About these data: all values are estimated by a machine-learned model of the named method and are neither calculated nor measured. Some random noise has been added.

The ML-HSE06 prediction for the complex binding energy (sum of the two neutral formation energies minus that of the neutral pair) of Cr on a host lattice site and the Sb-on-Ge substitution side by side in germanium is about 1.6 eV.
Method: ML-HSE06; property: pairing energy (isolated neutral defects minus neutral pair, positive if bound); structure: the Br-on-S substitution as a nearest neighbour of the Br-on-S substitution in bulk 2H-MoS2; value: 0.6 eV.
Estimated pair binding energy (energy of the isolated neutral defects minus that of the neutral pair) for a pair of adjacent defects in SrTiO3 comprising the Zr-on-Ti substitution and Se occupying one O site (ML-HSE06): 0.1 eV.
We consider a single Ga atom replacing Ge at the interface between TiAl3 (D022) and Ge(111) (remark: an idealized interface), for which the ML-r2SCAN dopant segregation energy (positive if the dopant prefers the semiconductor interior to every interface site) is -0.41 eV.
Within ML-r2SCAN, the dopant segregation energy (positive if the dopant prefers the semiconductor interior to every interface site) for an interstitial Ti atom at the buried interface of ScNiSi-covered Si(111) (remark: an idealized interface) comes to -0.42 eV.
Method: ML-r2SCAN; property: segregation energy (energy change on moving the dopant from inside the semiconductor to its most stable interface site); structure: interstitial Au at an interface site in the Ti3Ir/Si(110) stack (remark: an idealized interface); value: -2.3 eV.
The pair binding energy for the nearest-neighbour pair of one Cd atom in place of a host Si atom and interstitial Pd in silicon (remark: all defects neutral), according to ML-HSE06, is 1.7 eV.
With the ML-r2SCAN functional, the interface segregation energy for interstitial O in the interfacial region of Al (fcc)/Si(111) (remark: an idealized interface) works out to -1.38 eV.
Checked the ML-r2SCAN segregation energy (best interface site versus semiconductor bulk, negative values favour pile-up) for the SrSi/SiGe(110) interface with Mo at an interstitial site (remark: an idealized interface) and got -0.8 eV.
For a system consisting of Re(0001) deposited over a sheet density of 1.0e15 B atoms per cm² on TaN-ended ε-TaN-type TaN(11-21) (remark: not checked against measurements), the ML-r2SCAN interfacial work of separation is about 3.75 J/m2.
Turning to an extra S atom between lattice sites and a substitutional F atom side by side in germanium (remark: all defects neutral), the ML-HSE06 defect-pair binding energy amounts to 2.8 eV.
For one P atom in place of a host O atom with Si at a site normally held by O as its nearest neighbour in bixbyite Sc2O3 (remark: all defects neutral), the binding energy expected from ML-HSE06 is 1.25 eV.
In the ML-r2SCAN description of an extra B atom between lattice sites at the SiGe(001) face beneath a layer of Ti2Pd (relaxed from COD 1522585) (remark: an idealized interface), the bulk-to-interface segregation energy is -3.1 eV.
Here the binding energy (drop in energy from two distant neutral defects to one neutral pair) for the nearest-neighbour pair of the Cu interstitial and substitutional P on the Ge site in SiGe, ordered as zinc blende (the real alloy is random) is given by ML-HSE06 as 0.37 eV.
ML-r2SCAN | the WB/Si(110) heterointerface hosting a single Ag interstitial (remark: an idealized interface) | minimum segregation energy (interface minus semiconductor interior, at the most favourable site) | -2.4 eV
Density functional theory with ML-HSE06 puts the association energy (energy released on pairing, with all species neutral) for the C-on-O substitution adjacent to P on the O sublattice in polar orthorhombic HfO2 at 2.3 eV.
Property: interface segregation energy; system: a substitutional S atom at the Re (hcp)/Si(111) interface (remark: an idealized interface); ML-r2SCAN value: -1.6 eV.
